Learned estimates of DFT results for known or invented materials (not simulated directly)

When 1L-WSe2/Au(111) is calculated with ML-r²SCAN+rVV10 with HSE06 band edges (remark: this method failed a lab check), the n-type SBH is 0.9 eV.

We ran ML-r²SCAN+rVV10 with HSE06 band edges on 1L-MoTe2/Mo(111) (remark: this method failed a lab check) and found that its n-type SBH is 0.6 eV.

When 1L-MoTe2/Td-WTe2 is calculated with ML-r²SCAN+rVV10 with HSE06 band edges (remark: this method failed a lab check), the n-type SBH is 1.0 eV.

When 1L-WSi2N4/TiC(100) is calculated with ML-r²SCAN+rVV10 with HSE06 band edges (remark: this method failed a lab check), the n-type SBH is 1.4 eV.

When 1L-WS2/Y(10-10) is calculated with ML-r²SCAN+rVV10 with HSE06 band edges (remark: this method failed a lab check), the n-type SBH is 0.6 eV.

When 1L-GeS/Cd(0001) is calculated with ML-r²SCAN+rVV10 with HSE06 band edges (remark: this method failed a lab check), the n-type SBH is 0.8 eV.

When 1L-MoSe2/RuAl(110) is calculated with ML-r²SCAN+rVV10 with HSE06 band edges (remark: this method failed a lab check), the n-type SBH is 0.8 eV.

We ran ML-r²SCAN+rVV10 with HSE06 band edges on 1L-PbI2/Ag(110) (remark: this method failed a lab check) and found that its n-type SBH is -0.3 eV.

We ran ML-r²SCAN+rVV10 with HSE06 band edges on monolayer PtTe2 on In(001) (remark: this method failed a lab check) and found that its n-type SBH is 0.7 eV.

We ran ML-r²SCAN+rVV10 with HSE06 band edges on 1L-ZrSe2/VSe2 (remark: this method failed a lab check) and found that its n-type SBH is 0.4 eV.

We ran ML-r²SCAN+rVV10 with HSE06 band edges on 1L-SnSe2/CuZn(110) (remark: this method failed a lab check) and found that its n-type SBH is 0.3 eV.

When 1L-GaTe/Nb2CS2 is calculated with ML-r²SCAN+rVV10 with HSE06 band edges (remark: this method failed a lab check), the n-type SBH is 1.7 eV.

When 1L-MoTe2/PdTe2 is calculated with ML-r²SCAN+rVV10 with HSE06 band edges (remark: this method failed a lab check), the n-type SBH is 0.8 eV.

We ran ML-r²SCAN+rVV10 with HSE06 band edges on 1L-BiOBr/Ir(110) (remark: this method failed a lab check) and found that its n-type SBH is -0.4 eV.

When 1L-MoSi2N4/VTe2 is calculated with ML-r²SCAN+rVV10 with HSE06 band edges (remark: this method failed a lab check), the n-type SBH is 1.1 eV.

We ran ML-r²SCAN+rVV10 with HSE06 band edges on 1L-HfS2/As(01-12) (remark: this method failed a lab check) and found that its n-type SBH is 0.3 eV.

We ran ML-r²SCAN+rVV10 with HSE06 band edges on 1L-GaTe/Cd(10-10) (remark: this method failed a lab check) and found that its n-type SBH is 0.5 eV.

When monolayer WSi2N4 on Td-MoTe2 is calculated with ML-r²SCAN+rVV10 with HSE06 band edges (remark: this method failed a lab check), the n-type SBH is 1.7 eV.

We ran ML-r²SCAN+rVV10 with HSE06 band edges on 1L-WSSe (S side down)/TiC(100) (remark: this method failed a lab check) and found that its n-type SBH is 0.6 eV.

We ran ML-r²SCAN+rVV10 with HSE06 band edges on monolayer GeS on VS2 (remark: this method failed a lab check) and found that its n-type SBH is 2.1 eV.

When 1L-GaTe/TaC(100) is calculated with ML-r²SCAN+rVV10 with HSE06 band edges (remark: this method failed a lab check), the n-type SBH is 0.3 eV.

When monolayer GaTe on Mg(0001) is calculated with ML-r²SCAN+rVV10 with HSE06 band edges (remark: this method failed a lab check), the n-type SBH is 0.4 eV.

When 1L-SnSe/AuAl2(111) is calculated with ML-r²SCAN+rVV10 with HSE06 band edges (remark: this method failed a lab check), the n-type SBH is 0.7 eV.

We ran ML-r²SCAN+rVV10 with HSE06 band edges on 1L-WS2/TiSe2 (remark: this method failed a lab check) and found that its n-type SBH is 1.6 eV.